ML-r2SCAN gives intermetallic Y$_{2}$Cu$_{2}$Nb (space group P4/mbm, No. 127) a λ at the reflectance dip of 466 nm.
ML-r2SCAN gives intermetallic Ta$_{2}$MgPb (space group P6$_{3}$/mmc, No. 194) a λ at the reflectance dip of 507 nm.